# Learned estimates of DFT results for known or invented materials (not simulated directly)

crystal	space group	method	remark	result
melt-quenched amorphous 87SiO2–6.8Al2O3–6.2Y2O3 (mol%)	-	ML-DFT-r2SCAN	a learned potential made the glass	formation energy -3.02 eV/atom
(42-3)-oriented monoclinic Cd2F7Mo surface	C2	ML-DFT-r2SCAN	-	surface energy 0.52 J/m²